* B4TiV (I-4m2): ML-DFT (r2SCAN) Drude plasma frequency 4.71 eV
* Rh65Si3Sn2Sr3 (Cmmm): ML-DFT (r2SCAN) Drude plasma frequency 3.56 eV
* Fe2MoGa (F-43m): ML-DFT (r2SCAN) Drude plasma frequency 4.14 eV
* In5Mg2Pd (Cmcm): ML-DFT (r2SCAN) Drude plasma frequency 5.63 eV
* Ni2Pt9Rh (P4/mmm): ML-DFT (r2SCAN) Drude plasma frequency 5.63 eV
* NiP2PdSi2Te2 (Pmmm): ML-DFT (r2SCAN) Drude plasma frequency 2.80 eV
* Al4Os3Pt (Pmmm): ML-DFT (r2SCAN) Drude plasma frequency 5.80 eV
* InLa2Pt4Si3 (P-4m2): ML-DFT (r2SCAN) Drude plasma frequency 4.39 eV
* Al2GeSc (P4/mmm): ML-DFT (r2SCAN) Drude plasma frequency 6.84 eV
* LiN3Ta2 (P63/mcm): ML-r2SCAN, from the Fermi surface average plasma frequency ωp 1.89 eV
* Ni4VZn (C2/m): ML-r2SCAN, from the Fermi surface average plasma frequency ωp 3.40 eV
* Fe2Ge2In3Mn2Pd3 (Pm): ML-DFT (r2SCAN) Drude plasma frequency 3.28 eV
* V2Ti7 (P-3m1): ML-DFT (r2SCAN) Drude plasma frequency 2.70 eV
* CuRh5Zn4 (Cmcm): ML-DFT (r2SCAN) Drude plasma frequency 5.71 eV
* Co7As (Fm-3m): ML-r2SCAN+rVV10 Drude plasma frequency 4.36 eV
* BaBi2Pd3Rh4S6 (I-42m): ML-DFT (r2SCAN) Drude plasma frequency 2.06 eV
* Bi3CHf3 (Fd-3m): ML-DFT (r2SCAN) Drude plasma frequency 2.58 eV
* Hf2NiPt (Amm2): ML-DFT (r2SCAN) Drude plasma frequency 3.90 eV
* Ir2O22Ru7Ti3 (C2/m): ML-DFT (r2SCAN) intraband plasma energy at the r2SCAN level 1.40 eV
* Bi2GeMg2Sc2 (I4/mmm): ML-r2SCAN+rVV10 Drude plasma frequency 1.96 eV
* MgRu2Sb2 (I4/mmm): ML-DFT (r2SCAN) Drude plasma frequency 3.62 eV
* Mg5Ni3Sc6Sn7 (P21/m): ML-DFT (r2SCAN) Drude plasma frequency 2.13 eV
* C3Ta2TiV2 (I-4): ML-DFT (r2SCAN) Drude plasma frequency 2.69 eV
* IrNbNi6Si3 (R-3): ML-DFT (r2SCAN) Drude plasma frequency 2.37 eV
* Fe4Al4Si (P4/m): ML-DFT (r2SCAN) Drude plasma frequency 1.83 eV
* GaMn2Ti9 (P4/mmm): ML-DFT (r2SCAN) Drude plasma frequency 2.43 eV
* Ca3Ir2Au (P4/mmm): ML-DFT (r2SCAN) Drude plasma frequency 5.07 eV
* Fe5CoPt4 (Pmmm): ML-DFT (r2SCAN) Drude plasma frequency 5.74 eV
* Co3Cr2GaMoNi8 (P4/nmm): ML-DFT (r2SCAN) Drude plasma frequency 2.84 eV
* Ag36Bi3GeLa3 (P-6m2): ML-DFT (r2SCAN) Drude plasma frequency 3.50 eV
* Ga12Si2PdW2 (Im-3m): ML-DFT (r2SCAN) Drude plasma frequency 3.13 eV
* Ca6Ir2La7Y9 (Immm): ML-DFT (r2SCAN) Drude plasma frequency 1.54 eV